Task: estimate the ML-HSE06 result for BaZnTi2N4 in Ama2.
Answer: estimated minimum vertical gap between the valence and conduction bands 2.83 eV

Task: estimate the ML-r2SCAN+U+rVV10 result for FeOBr in Pca21.
Answer: estimated minimum vertical gap between the valence and conduction bands 1.97 eV

Task: estimate the ML-r2SCAN result for RbHTeOF4 in C2/c.
Answer: estimated minimum vertical gap between the valence and conduction bands 5.77 eV

Task: estimate the ML-HSE06 result for ordered Cd0.5Zn0.5Se in R3m.
Answer: estimated minimum vertical gap between the valence and conduction bands 1.74 eV

Q: What does ML-r2SCAN give for Pb2BiAuS4 in Cm?
A: The estimated minimum vertical gap between the valence and conduction bands is 1.14 eV.

Q: What does ML-HSE06 give for GaTiSbO6 in P321?
A: The estimated minimum vertical gap between the valence and conduction bands is 4.28 eV.

Q: What does ML-HSE06 give for NaLaAuBi in F-43m?
A: The estimated minimum vertical gap between the valence and conduction bands is 0.77 eV.

Task: estimate the ML-r2SCAN+U result for Cs2Mn(VO4)2 in P-3.
Answer: estimated minimum vertical gap between the valence and conduction bands 2.59 eV